Surrogate-model predictions

cubic AlAs(110) on a hexagonal InN(11-20) substrate by ML-estimated r²SCAN+rVV10 -> work of separation 1.61 J/m²
β-W(111) on a fcc Rh(111) substrate by ML-estimated r²SCAN+rVV10 -> work of separation 5.77 J/m²
I4/mcm Pt3Ge(211) on P63/mmc Ta3AlC2(0001) by ML-estimated r²SCAN+rVV10 -> work of separation 4.99 J/m²
P4/nmm InBi(102) on I-42d CuGaS2(101) by ML-estimated r²SCAN+rVV10 (remark: this method failed a lab check: work of separation) -> work of separation 0.48 J/m²
Pmmn RuB2(100) on R-3 In6WO12(0001) by ML-estimated r²SCAN+rVV10 (remark: this method failed a lab check: work of separation) -> work of separation 1.8 J/m²
Pm-3m YZn(111) on I41/amd YPO4(110) by ML-estimated r²SCAN+rVV10 (remark: this method failed a lab check: work of separation) -> work of separation 1.02 J/m²
body-centered tetragonal In(001) on a trigonal SrSb2O6(10-12) substrate by ML-estimated r²SCAN+rVV10 (remark: this method failed a lab check: work of separation) -> work of separation 1.25 J/m²
trigonal Ge2Sb2Te5(0001) on a monoclinic Ba2Bi2O5(10-1) substrate by ML-estimated r²SCAN+rVV10 -> work of separation 0.3 J/m²
Cu(111)/ZrSi(111) interface by ML-estimated r²SCAN+rVV10 (remark: this method has passed no lab check, and failed one on pairs that react) -> work of separation 2.83 J/m²
cubic HfRu(100) on a C15 LuIr2(111) substrate by ML-estimated r²SCAN+rVV10 -> work of separation 5.12 J/m²
trigonal SiTe2(01-11) on an anti-ThCr2Si2-type Gd2BiO2(101) substrate by ML-estimated r²SCAN+rVV10 -> work of separation 0.91 J/m²
bcc V(100) on a cubic NaBr(110) substrate by ML-estimated r²SCAN+rVV10 (remark: this method failed a lab check: work of separation) -> work of separation 0.57 J/m²
cubic Ca(110) on a body-centered tetragonal In(110) substrate by ML-estimated r²SCAN+rVV10 -> work of separation 1.8 J/m²
Ni(001)/WO3(001) interface by ML-estimated r²SCAN+rVV10 (remark: this method failed a lab check: a work of adhesion's change between two substrates) -> work of separation 1.16 J/m²
hexagonal WSe2(0001) on a tetragonal Ba2SnO4(001) substrate by ML-estimated r²SCAN+rVV10 -> work of separation 0.41 J/m²
R-3m Y2C(10-14) on Cmc21 K2S3(110) by ML-estimated r²SCAN+rVV10 (remark: this method failed a lab check: work of separation) -> work of separation 2.46 J/m²
hexagonal Zr(10-10) on a tetragonal HfO2(101) substrate by ML-estimated r²SCAN+rVV10 (remark: this method failed a lab check: work of separation) -> work of separation 1.99 J/m²
rutile RuO2(100) on a cubic HfN(100) substrate by ML-estimated r²SCAN+rVV10 -> work of separation 3.42 J/m²
Ca(111)/zinc blende-structured SiC(110) interface by ML-estimated r²SCAN+rVV10 (remark: this method failed its lab check) -> work of separation 2.35 J/m²
P4/mmm MnPt(101) on P-3m1 Ta2C(01-11) by ML-estimated r²SCAN+rVV10 -> work of separation 3.69 J/m²
tetragonal Ba2Nb5O9(001) on a tetragonal CuMnAs(001) substrate by ML-estimated r²SCAN+rVV10 -> work of separation 1.43 J/m²
cubic SrTiO3(100) on a cubic BaTe(100) substrate by ML-estimated r²SCAN+rVV10 -> work of separation 0.67 J/m²
cubic Sr3SnO(100) on an orthorhombic Pt3Ge2(101) substrate by ML-estimated r²SCAN+rVV10 -> work of separation 1.96 J/m²
hexagonal WC(10-10) on a cubic K2PdCl6(111) substrate by ML-estimated r²SCAN+rVV10 (remark: this method failed a lab check: work of separation) -> work of separation 0.36 J/m²